compound & space group & theory & conduction-band effective mass [m_e] \\
\hline
HfGeO4 & I41/amd & ML-r2SCAN meta-GGA & 0.45 \\
NaAlSe2 & P42/m & ML-r²SCAN+rVV10 & 0.30 \\
PdSTeO6 & P-31c & ML-r2SCAN meta-GGA & 3.8 \\
LiLuF4 & P-1 & ML-r2SCAN meta-GGA & 0.61 \\
Zn2SeS & Pca21 & ML-r²SCAN+rVV10 & 0.169 \\
TlBiS3 & P21/m & ML-r²SCAN+rVV10 & 0.34 \\
K2NpCu2TeSe9 & C2/m & ML-r²SCAN+rVV10 & 2.10 \\
K6Na3Se8Br13 & Immm & ML-r²SCAN+rVV10 & 1.29 \\